Neural-network predictions for possibly hypothetical materials

Formula & Symmetry & Functional & Elastic constant (C33) [GPa] \\
\hline
BeFeSiO$_4$(OH) & #14 & ML-DFT-r2SCAN & 249 \\
ScMgSbTe & #123 & ML-r2SCAN+rVV10 & 112 \\
InSb$_3$Te$_6$ & #11 & ML-r2SCAN+rVV10 & 30 \\
CuNbP$_2$S$_6$ & #1 & ML-r2SCAN+rVV10 & 33 \\
MnRbS$_2$Br & #12 & ML-r2SCAN+rVV10 & 44 \\
Ti$_8$GaC$_4$ & #87 & ML-DFT-r2SCAN & 309 \\
CuZr$_4$O$_9$ & #1 & ML-r2SCAN+U & 285 \\
ordered Bi$_2$Te$_{2.5}$Se$_{0.5}$ & #8 & ML-r2SCAN+rVV10 and r2SCAN & 42 \\
BaScAlGe$_2$ & #119 & ML-DFT-r2SCAN & 88 \\
Hg(SbP$_4$)P & #85 & ML-DFT-r2SCAN & 65 \\
KLa$_2$Sn$_3$Bi$_3$Pt$_6$ & #148 & ML-r2SCAN+rVV10 & 80 \\
HoCoPdGe$_2$ & #119 & ML-DFT-r2SCAN & 200 \\
Pd3Ni5 & Cmmm & ML-DFT-r2SCAN & 260 \\
Zn$_2$In$_2$Se$_3$O$_2$ & #1 & ML-r2SCAN+rVV10 & 76 \\
BaMnInP2 & I-4m2 & ML-DFT-r2SCAN & 71 \\
ordered Ga$_{0.2}$Al$_{0.8}$P & #36 & ML-DFT-r2SCAN & 172 \\
Sc3MnO & Cmcm & ML-DFT-r2SCAN & 167 \\
Rb2TlAlF6 & Cmmm & ML-DFT-r2SCAN & 69 \\
Mg$_6$Zn$_2$O & #14 & ML-DFT-r2SCAN & 90 \\
Zr$_3$Rh$_2$PdZn$_2$Al & #38 & ML-DFT-r2SCAN & 198 \\
Ba$_6$Hf$_9$Sn$_5$C$_{10}$ & #38 & ML-DFT-r2SCAN & 104 \\
Mg5SiSb & P4/mmm & ML-DFT-r2SCAN & 82 \\
CoPd$_2$O$_6$ & #162 & ML-r2SCAN+U & 50 \\
SrLa$_3$Y$_8$Ga$_{12}$ & #146 & ML-DFT-r2SCAN & 112 \\